Learned estimates of DFT results for materials that may not exist.

With ML-HSE06 hybrid DFT, we obtain for BaMgSn2Se6 (P21/m) an electronic permittivity of 7.5.
With ML-r2SCAN meta-GGA, we obtain for BiNbO4 (Pnc2, no. 30) an electronic permittivity of 5.7.
Calculations on P2CO4F4 (P-1, no. 2) with ML-r2SCAN meta-GGA yield an electronic permittivity by r2SCAN of 2.1.
Calculations on KLaSiS4 (P21/m, no. 11) with ML-r2SCAN meta-GGA yield an electronic permittivity by r2SCAN of 4.4.
Calculations on Be4SiSn2GeP8 (P-1, no. 2) with ML-r2SCAN meta-GGA yield an electronic permittivity of 10.
Calculations on Lu2Hf2O7 (C2/m, no. 12) with ML-r2SCAN meta-GGA yield an electronic permittivity of 3.5.
With ML-r2SCAN meta-GGA, we obtain for Y2OSe2 (C2/m, no. 12) an electronic permittivity by r2SCAN of 6.0.
With ML-r2SCAN meta-GGA, we obtain for perovskite SmGaO3 an electronic permittivity by r2SCAN of 4.3.
Calculations on NaVTeO6 (P-31c, no. 163) with ML-r2SCANh yield an electronic permittivity of 3.9.
Calculations on NaTe2F10 (C2/m, no. 12) with ML-HSE06 hybrid DFT yield an electronic permittivity of 2.2.
With ML-r2SCAN meta-GGA, we obtain for Na2CrP2O7 (C2/c, no. 15) an electronic permittivity of 2.7.
Calculations on Rb2W3O9(SeO3) (P63, no. 173) with ML-HSE06 hybrid DFT yield an electronic permittivity of 3.7.
Calculations on Dy2O2(TiN2) (C2/m, no. 12) with ML-HSE06 hybrid DFT yield an electronic permittivity of 6.0.
Calculations on FeSiTaO6 (P312) with ML-r2SCAN meta-GGA yield an electronic permittivity by r2SCAN of 5.4.
Calculations on CsGeBr3 (R3m, no. 160) with ML-r2SCAN meta-GGA yield an electronic permittivity of 5.2.
With ML-r2SCAN meta-GGA, we obtain for Sr3BeP8O24 (R-3m, no. 166) an electronic permittivity of 2.5.